Estimated by a model fitted to DFT

Task: estimate the ML-predicted r2SCAN+rVV10 result for R-3m Sb(0001) on Pm-3m YMg(110).
Answer: ideal work of separation 1.39 J m⁻²

Q: What does ML-predicted r2SCAN+rVV10 give for Fm-3m Ag(111) on Pnma IrSi(101)?
A: The ideal work of separation is 2.32 J m⁻².

Task: estimate the ML-predicted r2SCAN+rVV10 result for NiSb(10-11) [P6_3/mmc]/BaHfN2(001) [P4/nmm] (remark: this method failed a lab check: work of separation).
Answer: ideal work of separation 1.44 J m⁻²

Q: What does ML-predicted r2SCAN+rVV10 give for Ir2Si(001) [Pnma]/TmAu(100) [Pm-3m]?
A: The ideal work of separation is 4.08 J m⁻².